Within ML-DFT (r2SCAN), Ti2ZnAl in P4/mmm is found to have a ħω_p,min of 2.91 eV.

Within ML-DFT (r2SCAN), Mg₄YGa₂ in Cmmm is found to have a ħω_p,min of 4.70 eV.

Within ML-DFT (r2SCAN), YVCo₂ in P4/mmm is found to have a ħω_p,min of 1.89 eV.

Within ML-DFT (r2SCAN), SiNi₂Ge₄ in R3̄m is found to have a ħω_p,min of 4.08 eV.

Within ML-DFT (r2SCAN), TiNi₆Pd in P4/mmm is found to have a ħω_p,min of 3.59 eV.

Within ML-DFT (r2SCAN), Mo₂Mn₃Si in P6₃/mmc is found to have a ħω_p,min of 1.79 eV.

Within ML-DFT (r2SCAN), Y₄Zr₂Ni₉Au₃ in P1̄ is found to have a ħω_p,min of 2.26 eV.

Within ML-DFT (r2SCAN), BaSrMg₂Pd₂ in P4/nmm is found to have a ħω_p,min of 2.52 eV.

Ti₅Ta₄Nb₂ in P1̄ was studied in ML-DFT (r2SCAN), where its ħω_p,min equals 2.98 eV.

Ba₆Ga₂Bi in Immm was studied in ML-DFT (r2SCAN), where its ħω_p,min equals 0.95 eV.

Ti3CrTe2S in P312 was studied in ML-r2SCAN+rVV10, where its ħω_p,min equals 1.05 eV.

Within ML-DFT (r2SCAN), Ba7La28Ni8Au2 in P-4m2 is found to have a ħω_p,min of 1.23 eV.